ML estimates (not calculations).

formula  symmetry  case  method  remark  result
TlPbZrTaO6  Pmn21  neutral O vacancy, O-rich  ML-r2SCAN  -  defect formation energy 5.29 eV
Cu<sub>3</sub>CaO<sub>4</sub>  P-43m  Li<sub>Ca</sub> defect  ML-DD-RSH-CAM  further charges may be stable  (0/-1) acceptor level above the valence band 1.05 eV
FeMo<sub>3</sub>S<sub>8</sub>  P3m1  -  ML-r2SCAN+D4  -  estimated E<sub>gap</sub> 0.05 eV
CdCl<sub>2</sub>  R-3m  -  ML-r2SCAN+rVV10  -  effective mass of a hole (m*<sub>h</sub>) 2.38 m_0